formula  symmetry  theory  optical reflectivity R at 633 nm [%]
Ac2Ni7Sn2H6  Cmcm  ML-DFT-r2SCAN  51.5
SnNbS₂  P6̄m2  ML-DFT-r2SCAN  42.8